# Surrogate-model predictions for real and hypothetical materials

Compound & Space group & Case & Theory & Remark & Result \\
\hline
rhombohedral Nb$_2$Sr$_4$TeO$_{12}$ & R3m & - & ML-DFT (r2SCAN) & - & hole effective mass 3 m_0 \\
monoclinic SnSr$_2$GeS$_4$ & Cm & temp. 300 K & ML-DFT (r2SCAN) & - & isotopically pure lattice thermal conductivity 1.3 W/m·K \\
rhombohedral InAu$_{31}$S$_{16}$ & R$\bar{3}$m & - & ML-r2SCAN, without spin-orbit coupling, over all directions & - & average electron effective mass 0.5 m_0 \\
Ca3(VO4)2 & P-1 & O vacancy & an ML model of the study of a defect (r2SCAN, against HSE06's band edges) & further charges may be stable & E$_{form}$ (mid-gap Fermi level, growth conditions favoring the defect) -0.3 eV \\
hexagonal Zn$_4$ThPr & P6$_3$22 & - & ML-r2SCAN+rVV10 & - & bulk modulus 76 GPa \\
cubic Ba$_3$SnO(100)/cubic BaSnO$_3$(100) stack & - & - & ML-r2SCAN+rVV10 & this method failed a lab check & work of separation 2.5 J m⁻² \\
amorphous W78Bi22 oxide & - & - & ML-r2SCAN+rVV10 & a learned potential made the glass & formation energy -2.1 eV atom⁻¹ \\
monoclinic CdAg$_2$GePo$_2$Te$_2$ & C2 & - & ML-HSE06 with spin-orbit coupling where it matters, averaged at 300 K, over all directions & - & average effective mass of holes with the HSE06 hybrid functional 0.4 m_0 \\
amorphous Bi$_2$O$_3$–WO$_3$ (72.4 mol% Bi$_2$O$_3$, 27.6 mol% WO$_3$) & - & - & ML-r2SCAN with HSE06's shift & a learned potential made the glass; this method failed a lab check & predicted Tauc gap energy E$_T$ 3.3 eV \\
crystalline Al3Ta on amorphous HfO2 with 7 O/nm² between them & - & - & ML-DFT (r2SCAN) & a learned potential made the glass; this method failed a lab check & effective workfunction Φ$_{eff}$ 3.5 eV \\
amorphous Lu30Ni21P33Al16 & - & - & ML-DFT (r2SCAN) & a learned potential made the glass & density 7.8 g/cc \\
Y0.5Bi0.5InO3/CaZrO3 on SrTiO3(001) & - & - & an ML model of a dielectric-dependent hybrid with spin–orbit coupling & this method failed a lab check & VBM of Y$_{0.5}$Bi$_{0.5}$InO$_3$ relative to CaZrO$_3$ 1.3 eV \\
Au(001) on MgF2(101) (rutile structure) & - & - & ML-r2SCAN+rVV10 with HSE06 band edges & - & electron Schottky barrier 3.8 eV \\
orthorhombic NiCaSb(102) & Pnma & - & ML-RPBE & - & E$_{ads}$(H) from RPBE -0.4 eV \\
orthorhombic Pb$_2$OClF(010) with a cubic Nb$_3$Al$_2$C(100) overlayer & - & - & ML-r2SCAN+rVV10 with HSE06 band edges & this method failed a lab check & electron Schottky barrier 0.6 eV \\
monoclinic PtIr$_5$Os$_2$V$_2$(40$\bar{1}$) & C2/m & - & an ML model of the study of adsorption in HSE06+D4 (starting from r2SCAN+rVV10's structures) & - & adsorption energy ΔE_S calculated with HSE06+D4 -2.9 eV \\